ML-r2SCAN+rVV10 predicts that Bi(0001) on BaF2(111) (fluorite structure) (remark: this method failed a lab check) has a work of interfacial separation per unit area of 0.21 J/m2.

ML-r2SCAN+rVV10 gives TiN(001) on SnO2(110) (rutile structure) (remark: this method failed a lab check) a work of interfacial separation per unit area of 1.74 J/m2.

ML-r2SCAN+rVV10 predicts that Pd(111) on top of Si-terminated W5Si3-structured Mo5Si3(110) (remark: this method failed a lab check) has a work of interfacial separation per unit area of 4.02 J/m2.

ML-r2SCAN+rVV10 gives Pb(001) on SiO2(111) (α-cristobalite structure) (remark: this method failed a lab check) a work of interfacial separation per unit area of 0.37 J/m2.

ML-r2SCAN+rVV10 gives Ag(111) on top of lithium niobate-structured LiNbO3(11−20) (remark: this method failed a lab check) a work of interfacial separation per unit area of 0.61 J/m2.

ML-r2SCAN+rVV10 predicts that Al(001) on Si-ended La2SiO5(010) (X1 oxyorthosilicate structure) (remark: this method failed a lab check) has a work of interfacial separation per unit area of 0.87 J/m2.

ML-r2SCAN+rVV10 predicts that TiN(001) on top of β-YF3-structured YF3(111) (remark: this method failed a lab check) has a work of interfacial separation per unit area of 0.88 J/m2.

ML-r2SCAN+rVV10 predicts that Ti(0001) on top of rhombohedral oxyfluoride-structured YOF(0001) (remark: this method failed a lab check) has a work of interfacial separation per unit area of 0.93 J/m2.

ML-r2SCAN+rVV10 predicts that Y(0001) on top of zircon-structured YVO4(100) (remark: this method failed a lab check) has a work of interfacial separation per unit area of 2.18 J/m2.

ML-r2SCAN+rVV10 gives Nb(110) on top of Re-terminated rhenium diboride-structured ReB2(0001) (remark: this method failed a lab check) a work of interfacial separation per unit area of 5.34 J/m2.

ML-r2SCAN+rVV10 predicts that Na(110) on top of β-YF3-structured YF3(010) (remark: this method failed a lab check) has a work of interfacial separation per unit area of 0.29 J/m2.

ML-r2SCAN+rVV10 gives Ni(001) on TiSi(110) (FeB structure) (remark: this method failed a lab check) a work of interfacial separation per unit area of 4.09 J/m2.